# ML estimates for known or invented materials (not first-principles results)

We ran ML-PBEsol on O₅TiU (C2/c, no. 15) and found that its bulk modulus is 130 GPa.

We ran ML-r2SCAN on ScTi₂V (P4/mmm, no. 123) and found that its bulk modulus is 81 GPa.

When Ba3Na3Hf2O4 (P2/m) is calculated with ML-PBEsol, the bulk modulus is 27.4 GPa.

We ran ML-r2SCAN on orthorhombic CMo₂ and found that its bulk modulus is 307 GPa.

We ran ML-PBEsol on VZn2SiPd17 (Pbam) and found that its bulk modulus is 197 GPa.

We ran ML-r2SCAN on FePdSc (Amm2, no. 38) and found that its bulk modulus is 127 GPa.

We ran ML-r2SCAN on AgO₈S₂Tl (C2/m, no. 12) and found that its bulk modulus is 40.3 GPa.

When Ag₁₂LiRb₃Se₁₆Ti₄ (Imm2, no. 44) is calculated with ML-r²SCAN+rVV10, the bulk modulus is 33.9 GPa.